Approximate values from a learned model for known or invented materials (not first-principles results)

ML-DFT (r2SCAN) run on CsBF6 (R-3) finished: hole mass (in the ab plane) = 38 m_e
ML-r2SCAN+rVV10 run on Br₆GeMnRb₂ (R-3, no. 148) finished: hole mass (in the ab plane) = 1.04 m_e
ML-DFT (r2SCAN) run on Rb₃AgCr₂O₈ (rubidium silver chromium oxide) (P-3m1, no. 164) finished: hole mass (in the ab plane) = 11.8 m_e
ML-r2SCAN+U run on MnO₈TiV₂ (R3, no. 146) finished: hole mass (in the ab plane) = 7.3 m_e